- Be6Se7 (P-3m1): ML-r²SCAN+rVV10 atomic volume 18.3 Å^3/atom
- ruthenium iridium telluride (Ru2IrTe6) (C2/m): ML-r²SCAN+rVV10 atomic volume 23.1 Å^3/atom